Estimates from a network trained on simulations for materials that may not exist (not calculations):

1. hexagonal Mn3Te (space group P6322, hexagonal): ML-DFT-r2SCAN elastic constant (C13) 32 GPa
2. trigonal Ca8YZr3Sb3P9 (space group P-3m1, trigonal): ML-r²SCAN+rVV10 elastic constant (C13) 32 GPa